Estimated by a model fitted to DFT

ML-predicted r²SCAN+rVV10 predicts that a Pt5Se4(001)/NaLuS2(10-14) junction (remark: this method failed a lab check: work of separation) has a work of separation of 0.7 J/m².
ML-predicted r²SCAN+rVV10 predicts that P63/mmc Zr2InN(0001) on I-42d CuAlTe2(103) (remark: this method failed a lab check: work of separation) has a work of separation of 2.4 J/m².
ML-predicted r²SCAN+rVV10 predicts that an YIr2(111)/cubic ZrO2(111) junction (remark: this method failed a lab check: work of separation) has a work of separation of 2 J/m².
ML-predicted r²SCAN+rVV10 gives an YGa2(11-20)/PtTe2(0001) junction a work of separation of 1.1 J/m².
ML-predicted r²SCAN+rVV10 gives the Y2SiO5(001)/Nb(110) interface (remark: this method failed a lab check: a work of adhesion's change between two substrates) a work of separation of 1.4 J/m².
ML-predicted r²SCAN+rVV10 gives a TaB(001)/Sr2Nb5O9(001) junction a work of separation of 2.7 J/m².
ML-predicted r²SCAN+rVV10 predicts that an AlInN2(010) [wurtzite (10-10)]/cubic C(110) junction has a work of separation of 2.7 J/m².
ML-predicted r²SCAN+rVV10 gives a BaF2(110)/KErTe2(10-14) junction a work of separation of 0.6 J/m².
ML-predicted r²SCAN+rVV10 gives P2/c ScTaO4(010) on I-42d CuInSe2(101) a work of separation of 0.6 J/m².
ML-predicted r²SCAN+rVV10 gives Al3Sc(111) on Nb2O5(110) (B-type pentoxide structure) (remark: this method failed a lab check: a work of adhesion's change between two substrates) a work of separation of 1.6 J/m².
ML-predicted r²SCAN+rVV10 gives I4/mcm W5Si3(100) on Fm-3m Co(100) a work of separation of 3.3 J/m².
ML-predicted r²SCAN+rVV10 predicts that a Ca3PN(110)/MnF2(100) junction has a work of separation of 1.3 J/m².